## B14NiY4 (P4/mnc)
ML-r2SCAN meta-GGA results
electron-phonon resistivity at 300 K: 34.8 μΩ·cm